{"formula": "Nb3Ir/Si(001) Schottky contact", "xc": "ML-DFT (r2SCAN)", "interface energy E_int [J m⁻²]": 0.46}
{"formula": "ErAs/InAlP2(110) Schottky contact", "xc": "ML-DFT (r2SCAN)", "interface energy E_int [J m⁻²]": 0.46}
{"formula": "NiAl/Cd2SeTe(110) Schottky contact", "xc": "ML-DFT (r2SCAN)", "interface energy E_int [J m⁻²]": 1.29}
{"formula": "V3Si on BAs(001)", "xc": "ML-DFT (r2SCAN)", "interface energy E_int [J m⁻²]": 1.22}
{"formula": "Ni on ZnTe(001)", "xc": "ML-DFT (r2SCAN)", "interface energy E_int [J m⁻²]": 1.36}
{"formula": "Ti2Pd/ZnTe(110) Schottky contact", "xc": "ML-DFT (r2SCAN)", "interface energy E_int [J m⁻²]": 0.58}
{"formula": "Lu5Si3/Si(001) Schottky contact, with Be segregated at the interface", "xc": "ML-DFT (r2SCAN)", "interface energy E_int [J m⁻²]": 0.89}
{"formula": "TiSb2/GaSb(001) Schottky contact", "xc": "ML-DFT (r2SCAN)", "interface energy E_int [J m⁻²]": 0.92}